Sr2V4NiP2O18 [P-31m] by ML-DFT-r2SCAN -> effective mass (holes) 4.4 m0
Nb2VRhO9 [P-1] by ML-r2SCAN, averaged at 300 K, over all directions -> mean hole effective mass m_h* 3.6 m0
(NH3OH)3PO4 [P32] by ML-r2SCAN+rVV10 -> effective mass (holes) 24.2 m0
ScAg3P2S8 [C2/c] by ML-DFT-r2SCAN -> effective mass (holes) 2.27 m0